These calculated values have been blurred a little, so none is exact

Compound	Symmetry	Case	Theory	Remark	Result
β-Ga2O3	C2/m	Hf on Ga's site next to S on O's site	approximate HSE06	Hf_Ga–S_O(+5) may not be converged; the host may rearrange around Hf_Ga–S_O(+5); S_O(+4) may not be converged; the host may rearrange around S_O(+4)	association energy for Hf_Ga(+1) + S_O(+4) → Hf_Ga–S_O(+5) -1.56 eV
4H-SiC	P63mc	Ti_Si substitutional defect paired with the Mg-on-Si substitution at nearest-neighbour distance	approximate HSE06	-	neutral-state association energy -0.02 eV
zinc-blende GaP	-	vacant P site in the first coordination shell of a single H interstitial	approximate HSE06	v_P–H_i(-2) can rearrange into a lower defect; v_P–H_i can rearrange into a lower defect; v_P can rearrange into a lower defect	binding energy (attraction positive) for v_P(-1) + H_i(-1) → v_P–H_i(-2) 1.26 eV
bixbyite In2O3	-	substitutional Ti on the In sublattice diffusing with a In vacancy with charge -2	approximate r2SCAN	The lowest form's or the saddle's largest moves, in the smaller cell and then in HSE06, add up to over 0.8 Å, so HSE06's value is less sure	kinetic barrier to long-range diffusion (in all three dimensions) 3.23 eV
GeO2	P42/mnm	migration of interstitial Si, rutile, charge +4	approximate r2SCAN	-	migration barrier (along [0 0 1]) 0.95 eV
hcp Co	-	F interstitial	approximate r2SCAN	-	migration barrier (in all three dimensions) 0.01 eV
BN	P63/mmc	As migration by the interstitial mechanism, hexagonal, charge +1, unpaired electrons: 2	approximate r2SCAN	-	migration barrier (within the (0 0 1) plane) 0.07 eV
germanium	-	diffusing P interstitials with charge +1	approximate r2SCAN	-	activation energy for migration (in all three dimensions) 0.19 eV
rhombohedral YOF	-	-3 state of substitutional La on the Y sublattice diffusing with a Y vacancy	approximate r2SCAN	-	hopping barrier for long-range diffusion (within the (0 0 1) plane) 3.5 eV
α-quartz SiO2	-	F on the O site paired with substitutional Sn on the Si sublattice	approximate HSE06	the host may rearrange around F_O(0)	binding energy of the neutral pair 1.86 eV
zinc-blende InP	-	Ga replacing a P atom	approximate HSE06	Ga_P(+1) can rearrange into a lower defect	transition level above valence band (+1/0) 0.69 eV
tetragonal SrTiO3	I4/mcm	nearest-neighbour pair of substitutional Al on the Ti site and the V_Sr defect	approximate HSE06	sensitive to the host's soft mode; the perfect host can distort, which the reference lacks	binding energy of the -3 complex -0.09 eV